Approximate values from a learned model (not first-principles results).

According to ML-r2SCAN meta-GGA, amorphous HfO2 with a crystalline Ir3TiN4 overlayer (remark: a learned potential made the glass) has a W_sep (unrelaxed) of 2.13 J m-2. At the ML-r2SCAN+rVV10 level, ScTlS3 [C2/m] shows a formation enthalpy of -1.21 eV per atom. According to ML-r2SCAN+rVV10, the (011) surface of CsKFe2S4 [C2] has an IP of 4.55 eV. According to ML-r2SCAN meta-GGA, tetragonal BaSiP2 [I-42d, No. 122] (temperature: 300) has an isotropic average of the lattice thermal conductivity tensor at 300 K without isotopic disorder (phonon Boltzmann equation, r2SCAN meta-GGA) of 2.64 W/mK. At the ML-r2SCAN meta-GGA level, orthorhombic HoCoSi [Pnma, No. 62] shows a modulus of rigidity of 69 GPa. At the ML-HSE06 on a learned potential's paths level, Sc migration by the vacancy mechanism in Sc6NpO12 [R-3] (charge: 3, path: the easiest) shows a migration energy of 2.37 eV. According to ML-r2SCAN+rVV10 with HSE06 band edges, an In self-interstitial (In_i) in tetragonal AgIn5Se8 [P-42m, No. 111] (remark: further charges may be stable) has a charge-state transition level (+/0) referenced to the VBM of 1.18 eV. At the ML-r2SCAN with HSE06 band edges level, Au on the Ba site (Au_Ba) in tetragonal BaAu2O4 [I4_1/a, No. 88] (remark: further charges may be stable) shows a charge-state transition level (+/0) referenced to the VBM of 0.79 eV. At the ML-r2SCAN meta-GGA level, tetragonal ZnNi3Hg8O12 [P4, No. 75] shows an incompressibility of 101 GPa. At the ML-r2SCAN meta-GGA level, Cs2SO3 [P321] shows a formation enthalpy of -1.84 eV per atom. According to ML-r2SCAN meta-GGA, monoclinic SrCrCoPdP3 [P2/c, No. 13] has a modulus of rigidity of 42.0 GPa. According to ML-HSE06 hybrid DFT, orthorhombic Li2Eu5Ga2Au6O16 [Cmmm, No. 65] has a predicted band gap of 0.00 eV. At the ML-HSE06 hybrid DFT level, orthorhombic Pb2SiO6 [Pbcn, No. 60] shows a predicted band gap of 1.30 eV. At the ML-r2SCAN+rVV10 level, triclinic CuVP2S6 [P1, No. 1] shows a predicted band gap of 0.54 eV. At the ML-r2SCAN+rVV10 level, non-crystalline CoCu (atomic ratio Co:Cu = 68:32, ρ = 2.481 g/cm³) (remark: a learned potential made the glass) shows an energy of formation of 0.30 eV per atom. According to ML-r2SCAN meta-GGA, tetragonal BeZnSi2P4 [I-42m, No. 121] has a m_e* of 0.35 mₑ. At the ML-r2SCAN+rVV10 level, a dilute Pt solute in Sb [R-3m] shows a solution energy referenced to the solute's elemental chemical potential of 0.11 eV. According to ML-HSE06+SOC, a Ge/SiGe (Ge content 68.75%) heterostructure, coherently strained to (001)-oriented Si0.5625Ge0.4375 (remark: this method failed a lab check) has a VBM of Ge relative to Si0.3125Ge0.6875 of 0.33 eV. At the ML-r2SCAN with HSE06 band edges level, a P monovacancy (V_P) in monoclinic Na2Si3P3 [C2/m, No. 12] (remark: further charges may be stable) shows a charge-state transition level (0/-) referenced to the VBM of 1.11 eV. At the ML-r2SCAN meta-GGA level, HfTa3Mn4Pb2W8 [R3m] shows a plasma frequency ω_p of 2.33 eV. At the ML-r2SCAN meta-GGA level, K3TmSi3O8(OH)2 [Pnma] shows a m_e* of 0.50 mₑ. At the ML-r2SCAN meta-GGA level, amorphous Sc3Te89S8 (remark: a learned potential made the glass) shows a DC dielectric constant of 36.8. At the ML-r2SCAN+U level, triclinic Cs2Cu2FeO4 [P-1, No. 2] shows a m_h of 9.2 mₑ. According to ML-r2SCAN meta-GGA, monoclinic In2MoO3 [P2_1/c, No. 14] has a formation enthalpy of -1.53 eV per atom.